Predictions of a model fitted to DFT for known or invented materials (not calculations).

[ML-r²SCAN+rVV10] monoclinic Y₆SnTe₃Se₂ [C2/m, #12]: shear modulus = 39.2 GPa
[ML-r²SCAN+U] orthorhombic Ag₂MgCrF₇ [Imma, #74], T/K = 300: isotopically pure lattice thermal conductivity = 1.23 W/(m K)
[ML-r2SCAN] Nd7Lu7TeAsBr22 [C2/m]: electronic permittivity by r2SCAN = 6.19
[ML-r2SCAN] hexagonal ordered Hf₀.₅Ti₀.₅Zn₃ [P6̄m2, #187]: plasma frequency = 3.91 eV
[ML-r2SCAN] orthorhombic HgSb₂ (110) [Pna2₁, #33]: surface energy = 0.24 J/m²
[ML-r2SCAN] hexagonal Y₇SiPd₄Rh₁₁ [P6̄m2, #187]: bulk modulus = 152 GPa
[ML-r²SCAN and HSE06] rhombohedral Rb₃Tl₃PbO₈ [R3̄m, #166]: static permittivity = 12.1
[ML-r²SCAN+U] monoclinic LiV₄CuO₁₀ [C2/c, #15], T/K = 300: isotopically pure lattice thermal conductivity = 2.32 W/(m K)
[ML-r2SCAN] orthorhombic Y₂Ir₃V₅ (110) [Ibam, #72]: surface energy = 2.07 J/m²
[ML-r²SCAN+rVV10] Pnnm NiSb2(010) on I4/mmm TaNi2(110) (remark: this method failed a lab check): work of separation = 2.43 J/m²
[ML-r²SCAN+rVV10 with HSE06 band edges] monolayer PdSe2 on Rh(100) (remark: this method failed a lab check): electron barrier = 0.97 eV
[ML-r²SCAN with HSE06 band edges] GaN(0001) covered by Ti₃Cu₄ (remark: this method failed a lab check): electron barrier = 0.66 eV
[ML-HSE06] monoclinic C₁₀H₁₄Br₂O₈P₂Ca₂ [P2₁/c, #14]: estimated band gap = 4.95 eV
[ML-HSE06] trigonal LuB₂O₄F [P3₂, #145], O-on-F antisite defect (remark: further charges may be stable): transition level above valence band (0/-1) = 2.04 eV
[ML-r²SCAN+rVV10] amorphous Ga5Sn83S12 (remark: a learned potential made the glass): formation energy = 0.04 eV/atom
[ML-r²SCAN+rVV10] BeSiN₂(100) (Pna2₁)/Y₃Al₅O₁₂(100) (Ia3̄d) interface (remark: this method failed a lab check): work of separation = 2.31 J/m²